Output of a DFT surrogate for possibly hypothetical materials (not calculations):

formula  space group  functional  remark  result
orthorhombic intermetallic Nd3Na5  No. 63  ML-r2SCAN  -  shear modulus 7.3 GPa
amorphous Al48Mg37Sc15 oxide  -  ML-r2SCAN  a learned potential made the glass  estimated gap with tail states 3.91 eV
Cs3CaH5  I4/mcm  ML-r2SCAN  -  formation energy -0.38 eV/atom
Al0.9375Ga0.0625As0.875P0.125/Al0.125Ga0.875P0.5Sb0.5 heterojunction on GaAs(110)  -  ML-HSE06+SOC  this method failed a lab check  hole barrier from the first layer into the second -0.98 eV
monoclinic intermetallic Ba2Pd3Ga2  No. 12  ML-r2SCAN  -  shear modulus 17.7 GPa
Sr4Mg2InPt2  P-4  ML-r2SCAN  -  shear modulus 16.0 GPa
CuZn(110) on Zr-terminated CaZrO3(010)  -  ML-r2SCAN+rVV10  this method failed a lab check  work of separation 1.04 J/m²
amorphous SiO2/HfO2 stack with an oxide layer whose cations are 50% beryllium and 50% protactinium  -  ML-r2SCAN  a learned potential made the glass; this method failed a lab check; the HfO2 is largely crystalline  threshold shift -0.064 V
cubic MgAu(110)/tetragonal FeGa3(111), lattice match 2  -  ML-r2SCAN+rVV10  this method failed a lab check  work of separation 1.91 J/m²
monoclinic V4Ti8Sr11NaN24(210) slab  No. 8  ML-RPBE  -  adsorption energy of C by RPBE 2.89 eV
monoclinic intermetallic NbCu2Pd6Au4  No. 5  ML-r2SCAN  -  plasma frequency 3.59 eV
As2SO6 in bilayer form  -  ML-r2SCAN+rVV10  this method failed a lab check  work of separation 0.315 J/m²